Machine-learning estimates, not calculations

crystal  theory  remark  work of separation [J/m²]
hexagonal PdTe(0001) deposited on tetragonal Ti5Te4(100)  ML-estimated r2SCAN+rVV10  -  1.07
rhombohedral IrF3(10-11) deposited on rhombohedral Al2O3(01-12)  ML-estimated r2SCAN+rVV10  -  1.46
Fm-3m PbS(100) on P6/mmm Li3N(10-10)  ML-estimated r2SCAN+rVV10  -  0.89
trigonal TiTe2(0001) deposited on rhombohedral NaInS2(10-11)  ML-estimated r2SCAN+rVV10  this method failed a lab check: work of separation  0.23
C15 NdMg2(111) deposited on tetragonal WB(001)  ML-estimated r2SCAN+rVV10  -  3.09
P-3m1 Zr5Te6(10-11) on Cmcm TlI(010)  ML-estimated r2SCAN+rVV10  this method failed a lab check: work of separation  0.26
pyrite-type PdSb2(110) deposited on cubic GaP(110)  ML-estimated r2SCAN+rVV10  this method failed a lab check: work of separation  1.24
B27-TiB(001) deposited on chalcopyrite AgGaTe2(110)  ML-estimated r2SCAN+rVV10  this method failed a lab check: work of separation  2.22
tetragonal WO3(001) deposited on PbFCl-type NdSF(001)  ML-estimated r2SCAN+rVV10  -  0.62
Pd(111) deposited on berlinite-structured AlPO4(10−12)  ML-estimated r2SCAN+rVV10  this method failed a lab check: a work of adhesion's change between two substrates  0.65
Fm-3m LiI(100) on Pna21 CdP2(100)  ML-estimated r2SCAN+rVV10  -  0.35
P42/n Nb3Si(100) on Pm-3m LaZn(100)  ML-estimated r2SCAN+rVV10  -  3.16